# Surrogate-model predictions for materials that may not exist (not simulated directly)

Compound  Symmetry  Method  Remark  Result
Ni3RhZn4  Pmmm  ML-DFT (r2SCAN)  -  bulk modulus B0 176 GPa
HfPt on top of a-HfSiO4, interfacial oxygen 7 nm⁻²  -  ML-DFT (r2SCAN)  a learned potential made the glass  unrelaxed work of adhesion 2.7 J m⁻²